Surrogate-model predictions

surrogate r²SCAN+rVV10 predicts that cubic TiIr3(111)/rhombohedral NdAlO3(0001) (remark: this method failed a lab check: work of separation) has an interfacial work of separation of 1.7 J/m².

surrogate r²SCAN+rVV10 gives tetragonal Ti5Se4(100)/rhombohedral NdAlO3(0001) (remark: this method failed a lab check: work of separation) an interfacial work of separation of 1.2 J/m².

surrogate r²SCAN+rVV10 predicts that cubic YMg(100)/α-CaF2(110) (remark: this method failed a lab check: work of separation) has an interfacial work of separation of 1.2 J/m².

surrogate r²SCAN+rVV10 gives trigonal Zr5Te6(10-10)/ζ-Fe2N-type W2C(101) an interfacial work of separation of 2.8 J/m².

surrogate r²SCAN+rVV10 gives face-centered cubic Th(111)/body-centered cubic W(110) an interfacial work of separation of 3.8 J/m².

surrogate r²SCAN+rVV10 predicts that the TiAl(101)/KCl(001) interface (remark: this method failed a lab check: a work of adhesion's change between two substrates) has an interfacial work of separation of 0.4 J/m².

surrogate r²SCAN+rVV10 gives normal spinel MgIn2S4(100)/tetragonal SnO(001) an interfacial work of separation of 0.3 J/m².

surrogate r²SCAN+rVV10 predicts that rhombohedral SrSn2As2(0001)/zircon-type CaCrO4(100) (remark: this method failed a lab check: work of separation) has an interfacial work of separation of 0.4 J/m².

surrogate r²SCAN+rVV10 predicts that TiSi2(001) (Cmcm)/face-centered cubic Pd(110) has an interfacial work of separation of 4.5 J/m².

surrogate r²SCAN+rVV10 gives D03 LaMg3(110)/C15 PrPt2(110) an interfacial work of separation of 2.9 J/m².

surrogate r²SCAN+rVV10 gives Cmcm ScSi(010) on Cmcm ZrTe5(010) an interfacial work of separation of 1.1 J/m².

surrogate r²SCAN+rVV10 gives H-phase Ti2AlN(10-10)/rhombohedral MgCN2(01-12) (remark: this method failed a lab check: work of separation) an interfacial work of separation of 0.6 J/m².

surrogate r²SCAN+rVV10 gives cubic V3Sb(110)/tetragonal Ga2AsP(100) [zincblende (110)] (remark: this method failed a lab check: work of separation) an interfacial work of separation of 4 J/m².

surrogate r²SCAN+rVV10 gives L12 ThRh3(100)/tetragonal BaMoO4(001) (remark: this method failed a lab check: work of separation) an interfacial work of separation of 1.2 J/m².

surrogate r²SCAN+rVV10 gives SiO2(101) (I-42d)/rhombohedral KErTe2(10-14) an interfacial work of separation of 1.7 J/m².

surrogate r²SCAN+rVV10 gives the Ir(001)/B-terminated Mo2B(001) interface (remark: this method has passed no lab check, and failed one on pairs that react) an interfacial work of separation of 5.5 J/m².

surrogate r²SCAN+rVV10 gives cubic ZrRh3(100)/cubic Ir(100) an interfacial work of separation of 6.4 J/m².

surrogate r²SCAN+rVV10 predicts that Fd-3m LaRh2(111) on P2/c InTaO4(010) (remark: this method failed a lab check: work of separation) has an interfacial work of separation of 2.2 J/m².

surrogate r²SCAN+rVV10 predicts that Pm-3m ScAl3(110) on P43212 Cu2S(101) (remark: this method failed a lab check: work of separation) has an interfacial work of separation of 2 J/m².

surrogate r²SCAN+rVV10 predicts that cubic CoGa(110)/trigonal SiO2(01-11) (remark: this method failed a lab check: work of separation) has an interfacial work of separation of 1.4 J/m².

surrogate r²SCAN+rVV10 gives P63/mmc La(0001) on R3m MoS2(0001) (remark: this method failed a lab check: work of separation) an interfacial work of separation of 1.3 J/m².

surrogate r²SCAN+rVV10 gives tetragonal BaNb4O6(001)/cubic LaMg2(100) an interfacial work of separation of 2.6 J/m².

surrogate r²SCAN+rVV10 gives tetragonal Ta4N5(100)/trigonal InSiTe3(0001) (remark: this method failed a lab check: work of separation) an interfacial work of separation of 1.3 J/m².

surrogate r²SCAN+rVV10 gives orthorhombic Cr3C2(001)/cubic CoGa(110) an interfacial work of separation of 4 J/m².